Machine-learning estimates, not calculations

Task: estimate the estimated r2SCAN+rVV10 result for Ag₂SO₄(011) [Fddd] on a KMgF₃(110) [Pm-3m] substrate.
Answer: work of separation 0.86 J/m²

Task: estimate the estimated r2SCAN+rVV10 result for I4/mmm WSi2(001) on Pm-3m ThTe(110).
Answer: work of separation 2.6 J/m²